{"formula": "Sc6Pt13Zn4", "sg": "Im-3m", "xc": "ML-DFT-r2SCAN", "density [g/cc]": 13.4}
{"formula": "Sr5Ca10Co8Ru4Pt3", "sg": "C2", "xc": "ML-DFT-r2SCAN", "spin polarization of the current [%]": 25}